Estimated by a model fitted to DFT

* Zr5Te6(10-11) (P-3m1) on an InP(110) (F-43m) substrate: ML-r²SCAN+rVV10 (remark: this method failed a lab check: work of separation) ideal work of separation (W_sep) 0.8 J/m^2
* CoPt(001) (P4/mmm) on a ScGe(001) (Cmcm) substrate: ML-r²SCAN+rVV10 ideal work of separation (W_sep) 3.5 J/m^2
* TlBiTe2(0001) (R-3m) on a GaSe(0001) (P-6m2) substrate: ML-r²SCAN+rVV10 ideal work of separation (W_sep) 0.2 J/m^2
* P4132 Nb3Al2C(100) on P63mc CuI(11-20): ML-r²SCAN+rVV10 (remark: this method failed a lab check: work of separation) ideal work of separation (W_sep) 1.8 J/m^2
* Fm-3m Al(111) on Pa-3 PdAs2(111): ML-r²SCAN+rVV10 ideal work of separation (W_sep) 2.2 J/m^2
* Si-terminated W5Si3(110) with a Mo(110) overlayer: ML-r²SCAN+rVV10 (remark: this method has passed no lab check, and failed one on pairs that react) separation work 4 J/m^2
* CoAl2O4(111) (Fd-3m) on a Ca2SnO4(010) (Pbam) substrate: ML-r²SCAN+rVV10 ideal work of separation (W_sep) 1.9 J/m^2
* XeF2(101) (I4/mmm) on a PtAs2(110) (Pa-3) substrate: ML-r²SCAN+rVV10 ideal work of separation (W_sep) 0.7 J/m^2